At the ML-r2SCAN with HSE06 band edges level, Y_Ba in BaB5O4 [Pmn21, #31] (in the growth limit that most favours this defect) (remark: further charges may be stable) shows a formation energy with Fermi level in mid gap of 1.92 eV.
At the ML-r2SCAN+rVV10 level, Rb2KInP2 [P3m1] shows a mean electron mass of 0.179 m_e.
At the ML-r²SCAN level, Mg2HfRh4Ga [P4/mmm] shows an estimated band gap of 0.00 eV.
At the ML-r²SCAN level, neutral v_O in Li7GaNb2O10 [P-1, #2] (O-rich) shows a defect formation energy of 5.72 eV.
According to ML-r2SCAN+rVV10, amorphous Ge49Sb27S20Te4 (remark: a learned potential made the glass) has a formation energy of 0.03 eV/atom.
At the ML-r2SCAN+rVV10 level, a-Sn52Te37S11 (remark: a learned potential made the glass) shows a density of 5.68 g/cm³.
At the ML-r²SCAN level, EuH2 [Pm] shows a bulk modulus of 44.0 GPa.
At the ML-HSE06 level, YZr2Co2NiSb3 [Imm2] shows an estimated band gap of 1.08 eV.
According to ML-r2SCAN with HSE06's shift, a-Lu2O3-La2O3-WO3 (molar ratio 43.7:34.8:21.4) (remark: a learned potential made the glass; this method failed a lab check) has an estimated Tauc gap of 4.33 eV.
At the ML-r²SCAN level, CaLaCdNbO6 [Cm, #8] shows a static permittivity of 34.6.
At the ML-r²SCAN level, the (110) facet of Cu5Ga4 [I4/mmm, #139] shows an adsorption energy of OOH by r2SCAN of 3.52 eV.
According to ML-r2SCAN+U, Sr3W2PdO9 [P-3m1] has a bulk modulus of 156 GPa.